Estimated by a model fitted to DFT

Task: estimate the surrogate r2SCAN+rVV10 result for the cubic ScAl3(111)/rhombohedral Bi2Te3(0001) interface (remark: this method failed a lab check: work of separation).
Answer: work of separation 0.72 J/m²

Q: What does surrogate r2SCAN+rVV10 give for the orthorhombic Sr3Sn2O7(100)/PbFCl-type LaSF(001) interface?
A: The work of separation is 0.9 J/m².

Task: estimate the surrogate r2SCAN+rVV10 result for the tetragonal NbTe4(100)/trigonal MgI2(0001) interface (remark: this method failed a lab check: work of separation).
Answer: work of separation 0.21 J/m²

Q: What does surrogate r2SCAN+rVV10 give for Cmcm YSi(111) on R-3m Ba3P2O8(01-15) (remark: this method failed a lab check: work of separation)?
A: The work of separation is 1.17 J/m².

Q: What does surrogate r2SCAN+rVV10 give for Fm-3m BaO(100) on Fm-3m Li2S(110)?
A: The work of separation is 0.71 J/m².

Task: estimate the surrogate r2SCAN+rVV10 result for Im-3m Li(111) on Pnma LaBO3(100) (remark: this method failed a lab check: work of separation).
Answer: work of separation 1.28 J/m²

Q: What does surrogate r2SCAN+rVV10 give for Ni(111) on V2O5(001) (shcherbinaite structure) (remark: this method failed a lab check: a work of adhesion's change between two substrates)?
A: The work of separation is 1.29 J/m².

Task: estimate the surrogate r2SCAN+rVV10 result for the tetragonal Nb3Si2(110)/monoclinic TaSb2(10-1) interface.
Answer: work of separation 3.2 J/m²

Task: estimate the surrogate r2SCAN+rVV10 result for Fm-3m CaS(100) on I-4 Cu2ZnGeTe4(001).
Answer: work of separation 0.53 J/m²

Task: estimate the surrogate r2SCAN+rVV10 result for the bcc Nb(100)/antifluorite Mg2Si(110) interface (remark: this method failed a lab check: work of separation).
Answer: work of separation 2.55 J/m²

Q: What does surrogate r2SCAN+rVV10 give for the cubic LuRh2(110)/fluorite CaF2(110) interface (remark: this method failed a lab check: work of separation)?
A: The work of separation is 1.08 J/m².

Q: What does surrogate r2SCAN+rVV10 give for Pnma Nb2C(100) on P4/mmm Ba2Nb5O9(001)?
A: The work of separation is 2.57 J/m².

Q: What does surrogate r2SCAN+rVV10 give for the cubic VH2(111)/cubic BaMoO3(111) interface?
A: The work of separation is 2.83 J/m².

Task: estimate the surrogate r2SCAN+rVV10 result for the cubic RbAu(100)/orthorhombic BaTiO3(100) interface.
Answer: work of separation 0.69 J/m²

Task: estimate the surrogate r2SCAN+rVV10 result for the TaN(10-10) [P-62m]/hexagonal WSe2(0001) interface (remark: this method failed a lab check: work of separation).
Answer: work of separation 1.23 J/m²

Task: estimate the surrogate r2SCAN+rVV10 result for the fcc Ag(100)/bcc Li(110) interface.
Answer: work of separation 1.96 J/m²

Task: estimate the surrogate r2SCAN+rVV10 result for the WC-type MoP(10-11)/orthorhombic SnS(100) interface (remark: this method failed a lab check: work of separation).
Answer: work of separation 1.46 J/m²

Q: What does surrogate r2SCAN+rVV10 give for the cubic ZrC(100)/orthorhombic PbBr2(001) interface (remark: this method failed a lab check: work of separation)?
A: The work of separation is 0.54 J/m².

Q: What does surrogate r2SCAN+rVV10 give for the fcc Pt(110)/cubic Rb2PtCl6(100) interface (remark: this method failed a lab check: work of separation)?
A: The work of separation is 0.5 J/m².

Q: What does surrogate r2SCAN+rVV10 give for P63/mmc Ti3Al(10-10) on P63/mmc Ru(0001)?
A: The work of separation is 5.15 J/m².

Task: estimate the surrogate r2SCAN+rVV10 result for the tetragonal CsAuCl3(112)/orthorhombic CsCuO(100) interface.
Answer: work of separation 0.43 J/m²

Task: estimate the surrogate r2SCAN+rVV10 result for the tetragonal ZrSiS(001)/orthorhombic CuSbS2(001) interface (remark: this method failed a lab check: work of separation).
Answer: work of separation 0.35 J/m²

Q: What does surrogate r2SCAN+rVV10 give for the tetragonal BaMoO4(001)/orthorhombic InVO4(011) interface?
A: The work of separation is 0.95 J/m².

Q: What does surrogate r2SCAN+rVV10 give for the bcc W(110)/B2 ErMg(100) interface?
A: The work of separation is 3.26 J/m².

Task: estimate the surrogate r2SCAN+rVV10 result for Au(001)/Al2O3(100) (β-gallia type) (remark: this method failed a lab check: a work of adhesion's change between two substrates).
Answer: work of separation 0.54 J/m²

Task: estimate the surrogate r2SCAN+rVV10 result for the orthorhombic VB(010)/fcc Ni(111) interface.
Answer: work of separation 6.13 J/m²

Task: estimate the surrogate r2SCAN+rVV10 result for the antifluorite K2Te(111)/cubic BaZrO3(100) interface.
Answer: work of separation 0.51 J/m²

Task: estimate the surrogate r2SCAN+rVV10 result for the CsCl-type NdCd(100)/rhombohedral NaTmS2(10-14) interface (remark: this method failed a lab check: work of separation).
Answer: work of separation 1.76 J/m²

Task: estimate the surrogate r2SCAN+rVV10 result for the L10 MnPt(110)/cubic ZrN(100) interface.
Answer: work of separation 2.34 J/m²

Task: estimate the surrogate r2SCAN+rVV10 result for the fcc Rh(110)/cubic LaCd(100) interface.
Answer: work of separation 4.73 J/m²

Q: What does surrogate r2SCAN+rVV10 give for Be(0001)/Ta-terminated TaN(10−12) (tungsten carbide type) (remark: this method has passed no lab check, and failed one on pairs that react)?
A: The work of separation is 3.4 J/m².

Task: estimate the surrogate r2SCAN+rVV10 result for the hexagonal Ta4AlC3(0001)/cubic V3Ge(100) interface.
Answer: work of separation 4.5 J/m²